Estimates, from a fitted model

Table. ML-estimated volume modulus [GPa].
O3AsN: 25
Zr3.57O0.43: 110
CrAsTeSe2: 38
LaMn0.84Ga0.16O3: 140
Be2Si0.96Ti0.04O4: 190
hexagonal V0.09Cr0.91S (P63/mmc): 80
Fe2PdO5: 190
SO: 9